ML estimates for known or invented materials (not simulated directly).

ML-r2SCAN predicts that a-C-Si-H (29 at.% Si and 19 at.% H, balance C, 2.037 g/cc) (remark: a learned potential made the glass) has a static dielectric constant of 8.5.
ML-r2SCAN gives Ga0.38Al0.37Ge0.25 metallic glass (remark: a learned potential made the glass) a static dielectric constant of 18.1.